ML estimates for real and hypothetical materials.

With ML-DFT-r2SCAN, we obtain for Mo5Ti5Si6 (Amm2) a cohesive energy with spin-orbit coupling of 5.62 eV/atom.
With ML-DFT-r2SCAN, we obtain for Ti3Co4Ga (P4/mmm, No. 123) a cohesive energy with spin-orbit coupling of 4.86 eV/atom.
With ML-DFT-r2SCAN, we obtain for Mg6AuBi2 (P-62m) a cohesive energy with spin-orbit coupling of 2.25 eV/atom.
With ML-r2SCAN+rVV10, we obtain for Fr4IrPtCl12 (P-1, No. 2) a cohesive energy with spin-orbit coupling of 3.24 eV/atom.
With ML-DFT-r2SCAN, we obtain for HgSb2O6 (P31m, No. 157) a cohesive energy with spin-orbit coupling of 3.70 eV/atom.
With ML-DFT-r2SCAN, we obtain for Li2MgTi4O8 (Pma2, No. 28) a cohesive energy with spin-orbit coupling of 6.00 eV/atom.
Calculations on TeO3 (P-1, No. 2) with ML-DFT-r2SCAN yield a cohesive energy with spin-orbit coupling of 3.45 eV/atom.
Calculations on Tl2Ge2O3 (C2/c, No. 15) with ML-r2SCAN+rVV10 yield a cohesive energy with spin-orbit coupling of 3.95 eV/atom.
Calculations on Ba2KMnO4 (I-4, No. 82) with ML-DFT-r2SCAN yield a cohesive energy with spin-orbit coupling of 4.76 eV/atom.
Calculations on La5Ag3Pd4 (Pc, No. 7) with ML-DFT-r2SCAN yield a cohesive energy with spin-orbit coupling of 4.33 eV/atom.
Calculations on BaLi2IrF8 (P2/m, No. 10) with ML-DFT-r2SCAN yield a cohesive energy with spin-orbit coupling of 4.36 eV/atom.
Calculations on Ca5In3 (I4/mcm) with ML-DFT-r2SCAN yield a cohesive energy with spin-orbit coupling of 2.60 eV/atom.
Calculations on ZnCoTeO (P-6, No. 174) with ML-r2SCAN+rVV10 yield a cohesive energy with spin-orbit coupling of 3.47 eV/atom.
With ML-DFT-r2SCAN, we obtain for BiCu2O2(VO4) (Pnma) a cohesive energy with spin-orbit coupling of 4.62 eV/atom.
With ML-DFT-r2SCAN, we obtain for Ga6Fe5Sb35Ru2 (Pmm2, No. 25) a cohesive energy with spin-orbit coupling of 2.98 eV/atom.
Calculations on S(TeO3)2 (P21/c) with ML-DFT-r2SCAN yield a cohesive energy with spin-orbit coupling of 3.58 eV/atom.